{"formula": "amorphous Al2O3–Ta2O5–La2O3–SiO2 (23.5 mol% Al2O3, 23.5 mol% Ta2O5, 21 mol% La2O3, 31.9 mol% SiO2)", "xc": "ML-r²SCAN", "remark": "a learned potential made the glass", "formation energy [eV atom⁻¹]": -3.23}
{"formula": "amorphous Se66As24Si10", "xc": "ML-r2SCAN+D3", "remark": "a learned potential made the glass", "formation energy [eV atom⁻¹]": -0.13}
{"formula": "amorphous SiO2–Ta2O5–MgO (69.2 mol% SiO2, 25.8 mol% Ta2O5, 5 mol% MgO)", "xc": "ML-r²SCAN", "remark": "a learned potential made the glass", "formation energy [eV atom⁻¹]": -2.93}
{"formula": "amorphous S72Ta28 oxynitride with 29% N", "xc": "ML-r²SCAN", "remark": "a learned potential made the glass", "formation energy [eV atom⁻¹]": -1.84}
{"formula": "amorphous Sb70Ta30 oxide", "xc": "ML-r²SCAN", "remark": "a learned potential made the glass", "formation energy [eV atom⁻¹]": -2.06}
{"formula": "amorphous Si0.88Sr0.12O1.17N0.48", "xc": "ML-r²SCAN", "remark": "a learned potential made the glass", "formation energy [eV atom⁻¹]": -2.35}
{"formula": "amorphous Se50Te26Ge13Sb11", "xc": "ML-r2SCAN+D3", "remark": "a learned potential made the glass", "formation energy [eV atom⁻¹]": -0.08}
{"formula": "amorphous Se39Sb34Te22Si5", "xc": "ML-r2SCAN+D3", "remark": "a learned potential made the glass", "formation energy [eV atom⁻¹]": -0.15}
{"formula": "amorphous Te42Se27Ge25Si6", "xc": "ML-r2SCAN+D3", "remark": "a learned potential made the glass", "formation energy [eV atom⁻¹]": -0.06}
{"formula": "amorphous Se64Te21As15", "xc": "ML-r2SCAN+D3", "remark": "a learned potential made the glass", "formation energy [eV atom⁻¹]": 0.06}
{"formula": "amorphous Si0.51Sc0.36Ta0.13O1.52N0.25", "xc": "ML-r²SCAN", "remark": "a learned potential made the glass", "formation energy [eV atom⁻¹]": -2.88}
{"formula": "amorphous Si0.74Al0.22Sr0.04O1.37N0.32", "xc": "ML-r²SCAN", "remark": "a learned potential made the glass", "formation energy [eV atom⁻¹]": -2.55}
{"formula": "amorphous SiO2-SrO-Ta2O5 (molar ratio 88.2:9.2:2.6)", "xc": "ML-r²SCAN", "remark": "a learned potential made the glass", "formation energy [eV atom⁻¹]": -2.96}
{"formula": "amorphous As52La30Al18 oxide", "xc": "ML-r²SCAN", "remark": "a learned potential made the glass", "formation energy [eV atom⁻¹]": -2.68}
{"formula": "amorphous S87As13", "xc": "ML-r2SCAN+D3", "remark": "a learned potential made the glass", "formation energy [eV atom⁻¹]": 0.02}
{"formula": "amorphous Sb52La48 oxynitride with 6% N", "xc": "ML-r²SCAN", "remark": "a learned potential made the glass", "formation energy [eV atom⁻¹]": -2.51}
{"formula": "amorphous Te35Ge27Se24Mg14", "xc": "ML-r2SCAN+D3", "remark": "a learned potential made the glass", "formation energy [eV atom⁻¹]": -0.26}
{"formula": "amorphous Sb93Mg7 oxynitride with 29% N", "xc": "ML-r²SCAN", "remark": "a learned potential made the glass", "formation energy [eV atom⁻¹]": -1.28}
{"formula": "amorphous Al2O3–Ta2O5–SiO2–TiO2 (49.2 mol% Al2O3, 14.8 mol% Ta2O5, 24.6 mol% SiO2, 11.5 mol% TiO2)", "xc": "ML-r²SCAN", "remark": "a learned potential made the glass", "formation energy [eV atom⁻¹]": -3.05}
{"formula": "amorphous S68Ge20Ga12", "xc": "ML-r2SCAN+D3", "remark": "a learned potential made the glass", "formation energy [eV atom⁻¹]": -0.34}
{"formula": "amorphous Si96Mg4 oxide", "xc": "ML-r²SCAN", "remark": "a learned potential made the glass", "formation energy [eV atom⁻¹]": -2.92}
{"formula": "amorphous Sb24Si15Te34Se27", "xc": "ML-r2SCAN+D3", "remark": "a learned potential made the glass", "formation energy [eV atom⁻¹]": -0.13}
{"formula": "amorphous La40Y36Sb24 oxynitride with 29% N", "xc": "ML-r²SCAN", "remark": "a learned potential made the glass", "formation energy [eV atom⁻¹]": -2.52}
{"formula": "amorphous Si71Ta16Sr9Ti4 oxynitride with 23% N", "xc": "ML-r²SCAN", "remark": "a learned potential made the glass", "formation energy [eV atom⁻¹]": -2.47}
{"formula": "amorphous Ge36Si6Se58", "xc": "ML-r2SCAN+D3", "remark": "a learned potential made the glass", "formation energy [eV atom⁻¹]": -0.21}
{"formula": "amorphous Y47Sb42Ti11 oxide", "xc": "ML-r²SCAN", "remark": "a learned potential made the glass", "formation energy [eV atom⁻¹]": -2.79}
{"formula": "amorphous Ta2O5–SiO2–Al2O3 (28.8 mol% Ta2O5, 48.5 mol% SiO2, 22.7 mol% Al2O3)", "xc": "ML-r²SCAN", "remark": "a learned potential made the glass", "formation energy [eV atom⁻¹]": -2.97}
{"formula": "amorphous Si0.56Y0.36Sr0.08O1.22N0.34", "xc": "ML-r²SCAN", "remark": "a learned potential made the glass", "formation energy [eV atom⁻¹]": -2.85}
{"formula": "amorphous Se96Sr4 oxide", "xc": "ML-r²SCAN", "remark": "a learned potential made the glass", "formation energy [eV atom⁻¹]": -1.46}
{"formula": "amorphous Te77Ge12S7As4", "xc": "ML-r2SCAN+D3", "remark": "a learned potential made the glass", "formation energy [eV atom⁻¹]": 0.07}
{"formula": "amorphous Si22Ga9Se69", "xc": "ML-r2SCAN+D3", "remark": "a learned potential made the glass", "formation energy [eV atom⁻¹]": -0.38}
{"formula": "amorphous Al50Si50 oxynitride with 33% N", "xc": "ML-r²SCAN", "remark": "a learned potential made the glass", "formation energy [eV atom⁻¹]": -2.32}